# Approximate values from a learned model for real and hypothetical materials

[ML-r²SCAN] K2S2Si3O9(011) [Pc]: surface energy = 0.5 J/m2
[ML-r²SCAN] lanthanum chromium sulfide LaCr6S8 [R-3]: predicted band gap = 0.0 eV
[ML-r²SCAN] Ta16AlZn4Co3 [P4/mcc]: shear modulus = 94 GPa
[ML-r²SCAN+rVV10 with HSE06 band edges] cubic BaS(100)/tetragonal Bi2O2Se(103) interface: valence offset (film less substrate) = -0.4 eV
[ML-GGA-PBEsol] zirconium beryllium nitride Zr3BeN [Cmcm]: bulk modulus = 145 GPa
[ML-r²SCAN] tantalum manganese aluminum carbide Ta3MnAl2C [Fd-3m]: phonon-limited resistivity at 300 K = 100 μΩ cm
[ML-HSE] Ti3Al4SiTe11 [P-6m2]: predicted band gap = 0.6 eV
[ML-r²SCAN] ThB2O5 [C2/c]: mean electron mass = 7 m_e
[ML-r²SCAN+rVV10] Al5Sb4P [P21]: energy of formation = -0.3 eV/atom
[ML-r²SCAN] melt-quenched amorphous Ni70Ca23Al7 (remark: a learned potential made the glass): density = 5.7 g/cm³
[ML-r²SCAN+rVV10] MnBrCl(11-1) [C2/m]: surface energy = 0.3 J/m2
[ML-r²SCAN] magnesium rhodium hydride Mg3Rh2H12 [R3m], T = 300 K: isotopically pure lattice thermal conductivity = 4 W/(m K)
[ML-r²SCAN] melt-quenched amorphous W65Pd26Co9 (remark: a learned potential made the glass): density = 16.2 g/cm³
[ML-r²SCAN+rVV10] C21H16NFP [P-1]: mean electron mass = 6 m_e
[an ML model of a dielectric-dependent hybrid+SOC] K0.5Na0.5TaO3–K0.5Ag0.5TaO3 heterointerface, coherently strained to (001)-oriented La0.5Bi0.5GaO3 (remark: this method failed a lab check): hole barrier from the first layer into the second = -0.6 eV
[ML-r²SCAN, quasi-harmonic to first order] Zr6C5As2 [R-3m]: mean linear thermal expansion at 300 K by r2SCAN = 7 10⁻⁶/K